# ML estimates for real and hypothetical materials

Compound, Space group, Case, Theory, Remark, Result
BaMg2Sb2, P312, "Te replacing Sb, growth conditions most conducive to defect formation", ML-r2SCAN+rVV10 with HSE06 band edges, further charges may be stable, formation energy with Fermi level in mid gap 0.08 eV
rhombohedral KDyS2(10-14)/orthorhombic GeS(100), -, -, ML-r2SCAN+rVV10, this method failed a lab check, work of separation 0.49 J/m²
Rh in Ti at 500 K, -, -, ML-r²SCAN, -, free energy of segregation to grain boundaries -0.51 eV
amorphous Ge18Se45Te37, -, -, ML-r2SCAN+rVV10, a learned potential made the glass, density 4.81 g/cm³